According to ML-r2SCAN, Ca₆In₃Cu₂IrPd₅ in Cmmm has a plasma frequency ω_p of 3.52 eV. According to ML-r2SCAN, Sc9Hf4Al7C16 in R3m has a plasma frequency ω_p of 1.80 eV. According to ML-r2SCAN, MgPdAl₃ in Pnma has a plasma frequency ω_p of 4.73 eV. According to ML-r2SCAN, Mg₂Ir₂Si in Immm has a plasma frequency ω_p of 5.63 eV. According to ML-r2SCAN, BaCaCuAl₃ in Fmmm has a plasma frequency ω_p of 3.40 eV. According to ML-r2SCAN, Ni₃Bi₂Pd in P4/mmm has a plasma frequency ω_p of 4.98 eV. At the ML-r2SCAN level, Ga₄CuNi₂Ag₅Pd₂ in P6̄m2 shows a plasma frequency ω_p of 5.85 eV. According to ML-r2SCAN, La₂MgAl₂ in Cmmm has a plasma frequency ω_p of 3.13 eV.